Machine-learning estimates, not calculations

When the interstitial Co atom with charge +3 in rhombohedral LiTaO3 is calculated with ML-predicted r2SCAN, the migration barrier is 2.37 eV.
We ran ML-estimated r2SCAN on Ga migration by the interstitial mechanism in ZnS (F-43m) (zinc-blende, charge +1) and found that its migration energy is 0.94 eV.
When vacancy-mediated Be_Sc (V_Sc partner) carrying total charge -4 in bixbyite Sc2O3 is calculated with ML-HSE06, the kinetic barrier to long-range diffusion is 1.97 eV.
We ran ML-predicted HSE06 on I on interstitial sites with charge -1 in MoS2 (P63/mmc) (bulk 2H) and found that its migration enthalpy is 1.11 eV.
When Ta migration by the vacancy mechanism in Ga2O3 (C2/m) (β-phase, on Ga's site, paired with a vacancy of Ga, charge -1) is calculated with ML-predicted HSE06, the migration barrier is 2.79 eV.
When As in interstitial configuration, q = -1 in SiC (F-43m) (3C) is calculated with ML-r2SCAN, the migration barrier is 1.89 eV.
When the +2 state of S in interstitial configuration in diamond is calculated with estimated r2SCAN, the hopping barrier for long-range diffusion is 2.49 eV.
When the -4 state of C on Ge moving with a neighbouring V_Ge in GeO2 (P42/mnm) (rutile) is calculated with estimated r2SCAN, the rate-limiting migration barrier is 2.48 eV.
When diffusing Cr interstitials carrying total charge +6 in TiO2 (anatase) is calculated with ML-estimated r2SCAN, the migration barrier is 1.92 eV.
We ran surrogate r2SCAN on vacancy-mediated C diffusion in SnO2 (P42/mnm) (rutile, on O's site, paired with a vacancy of O, charge +2) and found that its rate-limiting migration barrier is 2 eV.
We ran ML-estimated r2SCAN on Si_F + V_F complex with charge 0 in CaF2 (fluorite-type) and found that its kinetic barrier to long-range diffusion is 2.11 eV.
When the interstitial Cr atom with charge +2 in bixbyite In2O3 is calculated with ML-HSE06, the diffusion barrier is 1.16 eV.